Values estimated by a neural network for possibly hypothetical materials (not simulated directly):

| crystal | theory | remark | valence offset (film less substrate) [eV] |
|---|---|---|---|
| I-42d AgAlTe2(110) on P42/mnm MgTa2O6(100) | ML-r²SCAN+rVV10 with HSE06 band edges | - | 3.40 |
| Fd-3m C(110)/P-4m2 Ga<sub>2</sub>AsP(100) [zincblende (110)] heterojunction | ML-r²SCAN+rVV10 with HSE06 band edges | - | -0.08 |
| P4/mmm TlAlF<sub>4</sub>(001)/P4<sub>1</sub>2<sub>1</sub>2 TeO<sub>2</sub>(110) heterojunction | ML-r²SCAN+rVV10 with HSE06 band edges | - | -0.55 |
| Fm-3m CaTe(100)/Fm-3m NdN(100) heterojunction | ML-r²SCAN+rVV10 with HSE06 band edges | 4f levels left out | -0.34 |
| Amm2 BaTiO3(100) on P41212 SiO2(001) | ML-r²SCAN+rVV10 with HSE06 band edges | - | 1.78 |
| F-43m CdS(110) on F-43m HfPdSn(100) | ML-r²SCAN+rVV10 with HSE06 band edges | - | -1.69 |
| Fddd BaAu<sub>2</sub>P<sub>4</sub>(001)/C2/m Al<sub>2</sub>O<sub>3</sub>(100) heterojunction | ML-r²SCAN+rVV10 with HSE06 band edges | - | 3.11 |
| Fdd2 PtF4(100) on I-42m Ag2ZnSnS4(103) | ML-r²SCAN+rVV10 with HSE06 band edges | - | -1.50 |
| F-43m BAs(110) on I4/mmm Ba2ZrO4(001) | ML-r²SCAN+rVV10 with HSE06 band edges | - | 0.30 |
| Fd-3m MgIn<sub>2</sub>S<sub>4</sub>(100)/P-3m1 CaI<sub>2</sub>(0001) heterojunction | ML-r²SCAN+rVV10 with HSE06 band edges | - | -0.64 |
| I4/mmm Ba<sub>2</sub>ZrS<sub>4</sub>(001)/R-3m La<sub>2</sub>GeI<sub>2</sub>(0001) heterojunction, coincidence cell 2 | ML-r²SCAN+rVV10 with HSE06 band edges | - | -0.05 |
| Pnma Li<sub>3</sub>PO<sub>4</sub>(101)/R-3m RbDyS<sub>2</sub>(10-14) heterojunction | ML-r²SCAN+rVV10 with HSE06 band edges | 4f levels left out | -2.76 |
| F-43m InAs(110) on P42/mnm SnO2(110) | ML-r²SCAN+rVV10 with HSE06 band edges | - | 2.73 |
| P-3m1 La<sub>2</sub>O<sub>2</sub>Se(0001)/F-43m BP(110) heterojunction | ML-r²SCAN+rVV10 with HSE06 band edges | - | -0.51 |
| P4mm BaTiO<sub>3</sub>(210)/Fm-3m Na<sub>2</sub>Se(111) heterojunction, coincidence cell 2 | ML-r²SCAN+rVV10 with HSE06 band edges | - | -1.07 |
| F-43m ZnTe(110) on P63/mmc CuAlO2(11-20) | ML-r²SCAN+rVV10 with HSE06 band edges | - | 0.87 |